* SnSi2As4 (I-42m), at 300 K: ML-r²SCAN median relaxation time τ of the heat carriers 33 ps
* rhombohedral K₂MnNb₆F₁₈ (No. 148), at T = 300 K: ML-r²SCAN+U median relaxation time τ of the heat carriers 5 ps